Machine-learning estimates, not calculations

{"compound": "InGaZnO4", "space_group": "P2/m", "system": "Sc substituting for In next to an O atom at an interstitial site, an ordered alloy", "method": "surrogate HSE06", "remark": "shallow levels aren't counted", "transition level for +2/+1 relative to the VBM [eV]": 0.21}
{"compound": "zinc-blende GaAs", "system": "Ga at a site normally held by As and one K atom in an interstitial position side by side", "method": "ML-HSE06", "remark": "shallow levels aren't counted", "+1/0 ionization level above the VBM [eV]": 0.2}
{"compound": "α-Al2O3", "space_group": "R-3c", "system": "F interstitial next to one Cd atom in place of a host Al atom", "method": "ML-HSE06", "remark": "shallow levels aren't counted", "+2/+1 charge-state transition energy above the VBM [eV]": 0.14}
{"compound": "rutile GeO2", "system": "Mg replacing a Ge atom next to W at a Ge site", "method": "surrogate HSE06", "remark": "shallow levels aren't counted", "transition level above valence band (+1/0) [eV]": 0.44}
{"compound": "fluorite CaF2", "system": "Si_F substitutional defect with Na occupying one Ca site as its nearest neighbour", "method": "ML-predicted HSE06", "remark": "shallow levels aren't counted", "thermodynamic charge transition level (+5/+4) from the valence band [eV]": 0.17}
{"compound": "diamond", "system": "Mn_i interstitial beside indium substituting for carbon", "method": "estimated HSE06", "remark": "shallow levels aren't counted", "thermodynamic +2/+1 level above the valence band [eV]": 0.2}
{"compound": "sinoite (Si2N2O)", "system": "one B atom in place of a host Si atom immediately neighbouring Na substituting for Si", "method": "ML-estimated HSE06", "remark": "shallow levels aren't counted", "transition level above valence band (+1/0) [eV]": 0.65}
{"compound": "2H-MoS2", "space_group": "P63/mmc", "system": "complex of a Zr_Mo substitution and an extra, interstitial S atom", "method": "ML-HSE06", "remark": "shallow levels aren't counted", "+1/0 level relative to the VBM [eV]": 0.03}
{"compound": "wurtzite aluminum nitride", "space_group": "P63mc, No. 186", "system": "nitrogen self-interstitial complexed with a vanadium interstitial", "method": "ML-predicted HSE06 hybrid DFT", "remark": "shallow levels aren't counted", "transition level above valence band (+3/+2) [eV]": 0.29}
{"compound": "cubic Y2O3", "space_group": "Ia-3", "system": "complex of C occupying one O site and a single Cu atom replacing Y at nearest-neighbour separation", "method": "estimated HSE06", "remark": "shallow levels aren't counted", "thermodynamic charge transition level (+4/+2) from the valence band [eV]": 2.18}
{"compound": "A-La2O3", "system": "one Mg atom in place of a host La atom and one Zn atom in place of a host La atom on neighbouring sites", "method": "ML-estimated HSE06", "remark": "shallow levels aren't counted", "ε(-2/-4) − E_V [eV]": 4.91}
{"compound": "h-BN", "space_group": "P63/mmc", "system": "Cu_B substitution paired with Zn on the B site", "method": "ML-HSE06", "remark": "shallow levels aren't counted", "ε(-1/-2) referenced to the valence band edge [eV]": 2.73}
{"compound": "polar orthorhombic HfO2", "system": "nearest-neighbour configuration of a single H interstitial and a single Te atom replacing O", "method": "surrogate HSE06", "remark": "shallow levels aren't counted", "-1/-3 level, VBM-referenced [eV]": 5.7}
{"compound": "bixbyite In2O3", "system": "As_O-S_O pair", "method": "ML-HSE06", "remark": "shallow levels aren't counted", "energy of the +7/+5 transition above the valence band top [eV]": 0.51}
{"compound": "β-Ga2O3", "system": "nearest-neighbour configuration of P substituting for O and substitutional Y on the Ga site", "method": "estimated HSE06", "remark": "shallow levels aren't counted", "ε(+3/+1) above the valence band maximum [eV]": 1.92}
{"compound": "wurtzite GaN", "space_group": "No. 186", "system": "defect pair of vanadium at an interstitial site and Ca replacing Ga", "method": "ML-hybrid DFT (HSE06)", "remark": "shallow levels aren't counted", "trap level Et − Ev (0/+1) [eV]": 2.61}
{"compound": "HfZrO4", "space_group": "Pc", "system": "nearest-neighbor pair of an In atom occupying a Zr site and Hf on the O site, an ordered alloy", "method": "estimated HSE06", "remark": "shallow levels aren't counted", "(0/-1) level measured from the valence band maximum [eV]": 4}
{"compound": "4H-SiC", "space_group": "P63mc", "system": "Cl on C's site next to Sb on C's site", "method": "surrogate HSE06", "remark": "shallow levels aren't counted", "ε(+2/+1) referenced to the valence band edge [eV]": 2.26}
{"compound": "CuAu-I ordered InGaAs2", "space_group": "P-4m2", "system": "K_Ga-V_In pair, an ordered alloy", "method": "estimated HSE06", "remark": "shallow levels aren't counted", "(0/-1) level measured from the valence band maximum [eV]": 0.23}
{"compound": "wurtzite BeO", "system": "nearest-neighbour pair of Cl substituting for O and Be occupying one O site", "method": "ML-HSE06", "remark": "shallow levels aren't counted", "-2/-3 ionization level above the VBM [eV]": 7.84}
{"compound": "rutile (TiO2)", "system": "Te_O-C_i complex", "method": "ML-predicted HSE06", "remark": "shallow levels aren't counted", "0/-1 level relative to the VBM [eV]": 3.05}
{"compound": "germanium", "system": "O_Ge-Sn_Ge complex", "method": "estimated HSE06", "remark": "shallow levels aren't counted", "(+1/0) level measured from the valence band maximum [eV]": 0.28}
{"compound": "MgO", "space_group": "Fm-3m", "system": "Zn on the Mg sublattice adjacent to the Na interstitial", "method": "ML-predicted HSE06", "remark": "shallow levels aren't counted", "ε(0/-1) − E_V [eV]": 6.4}
{"compound": "α-quartz SiO2", "system": "extra, interstitial C atom beside S substituting for O", "method": "ML-predicted HSE06", "remark": "shallow levels aren't counted", "location of ε(0/-1) above the valence band edge [eV]": 5.71}
{"compound": "zinc-blende ZnTe", "system": "nearest-neighbor pair of a V_Zn vacancy and O replacing a Te atom", "method": "ML-HSE06", "remark": "shallow levels aren't counted", "0/-1 charge-state transition energy above the VBM [eV]": 0.31}
{"compound": "wurtzite ZnO", "space_group": "P63mc", "system": "Cd_Zn-V_Zn complex", "method": "surrogate HSE06", "remark": "shallow levels aren't counted", "ε(+1/0) referenced to the valence band edge [eV]": 0.4}
{"compound": "monoclinic ZrO2", "system": "nearest-neighbor pair of a Zr interstitial and a H interstitial", "method": "ML-HSE06", "remark": "shallow levels aren't counted", "transition level above valence band (+5/+3) [eV]": 2.81}
{"compound": "zinc-blende GaP", "space_group": "F-43m", "system": "complex of O substituting for P and interstitial Co", "method": "ML-estimated HSE06", "remark": "shallow levels aren't counted", "ε(+2/0) above the valence band maximum [eV]": 0.7}
{"compound": "rhombohedral LaAlO3", "system": "nearest-neighbor pair of a Lu_La substitution and C on the O site", "method": "surrogate HSE06", "remark": "shallow levels aren't counted", "ε(0/-1) referenced to the valence band edge [eV]": 2.99}
{"compound": "silicon", "system": "Sb replacing a Si atom next to Se substituting for Si", "method": "ML-predicted HSE06", "remark": "shallow levels aren't counted", "position of the +2/+1 level above the VBM [eV]": 0.02}
{"compound": "romarchite (SnO)", "system": "Ge_Sn-P_O complex", "method": "estimated HSE06", "remark": "shallow levels aren't counted", "location of ε(0/-1) above the valence band edge [eV]": 0.24}
{"compound": "ceria (CeO2)", "space_group": "Fm-3m", "system": "complex of Si occupying one Ce site and one P atom in place of a host Ce atom at nearest-neighbour separation", "method": "surrogate HSE06", "remark": "shallow levels aren't counted", "E(+3/+2) − E_VBM [eV]": 0.5}